# Learned estimates of DFT results for real and hypothetical materials (not first-principles results)

With ML-r²SCAN+rVV10 with HSE06 band edges, we obtain for an InP(110) (F$\bar{4}$3m)/GeS(100) (Pnma) stack a valence offset (film less substrate) of -0.29 eV.